Estimates, from a fitted model

For each compound: ML-estimated forbidden gap [electronvolts]; ML-estimated total thermal conductivity [W/(m K)]
Mo0.9W0.1O0.28Se1.72 (P-6m2) | 1.53, 14.0
Cs2AgInBr5.79I0.21 | 2.35, 0.456
Na2CdGeS4 | 2.93, 1.52
Cs2SnBr5.1F0.9 (Fm-3m) | 3.03, 0.481
Cs2NaV0.5Pb0.5Cl6 | 2.25, 0.443
MnSb7O5F13 | 3.69, 1.03
La2PCl3 | 2.25, 1.23
TlAgS2 (I-4m2) | 1.25, 1.08
NaAsS1.2O0.8 | 2.70, 1.28
Cs3Bi1.51Sb0.49Br9 | 2.47, 0.234
Na2.33Eu3.67GaAs4 | 0.74, 1.44
Co(YO3)2 | 1.43, 3.58
AlV2BiO8 | 2.43, 2.10
Sr5Ge2N6 (C2/c) | 2.29, 2.59
Ho2Se3 | 2.01, 1.98
K2W(Br2O7)2 | 3.95, 1.00